{"formula": "amorphous Si29.3Al10.8O29.9N29.9", "xc": "ML-r2SCAN+rVV10", "remark": "a learned potential made the glass", "volumetric mass density [g/cm³]": 2.9}
{"formula": "CdAlSiO4F", "sg": "C2/c", "case": "F vacancy", "xc": "ML-r2SCAN with HSE06 band edges", "remark": "further charges may be stable", "(1+/0) thermodynamic transition level above the valence band edge [eV]": 4.3}
{"formula": "Na3LiCr6Se8", "sg": "P-1", "case": "(001) surface", "xc": "ML-DFT-r2SCAN", "ionization energy [eV]": 3.0}
{"formula": "amorphous Hf23.9Al5.8Zr5Si3.9O35.6N25.8", "xc": "ML-r2SCAN+rVV10", "remark": "a learned potential made the glass", "formation energy per atom (E_form) [eV per atom]": -2.7}
{"formula": "Al21Cu26Pt7 intermetallic", "sg": "C2/m, monoclinic", "xc": "ML-DFT-r2SCAN", "K0 [GPa]": 155}
{"formula": "Tl(OH)F2·H2O", "sg": "Cm, monoclinic", "xc": "ML-DFT-HSE06", "estimated energy gap [eV]": 3.4}
{"formula": "AgVF6 (silver vanadium fluoride)", "sg": "P-1, triclinic", "xc": "ML-DFT-HSE06", "electronic dielectric constant": 3.0}
{"formula": "P6/mmm YSi2(11-20) on P-4m2 AlInP2(100) [zincblende (110)]", "xc": "ML-r2SCAN+rVV10 with HSE06 band edges", "remark": "this method failed a lab check", "n-type barrier height [eV]": 1.0}
{"formula": "amorphous Al18.3Si11Ta7.3O54.5N8.9", "xc": "an ML model of a learned potential", "volumetric mass density [g/cm³]": 3.9}
{"formula": "P63mc PbI2(0001) [4H polytype] on I4/mmm Ca4P2O(101), fit 2", "xc": "ML-r2SCAN+rVV10 with HSE06 band edges", "hole barrier from PbI2 into Ca4P2O [eV]": -2.0}
{"formula": "amorphous Si50Mg28Zr17B5 oxide", "xc": "ML-r2SCAN+rVV10", "remark": "a learned potential made the glass", "formation energy per atom (E_form) [eV per atom]": -3.1}
{"formula": "MgSi on a-HfO2", "xc": "ML-DFT-r2SCAN", "remark": "a learned potential made the glass; this method failed a lab check", "metal gate effective work function [eV]": 3.3}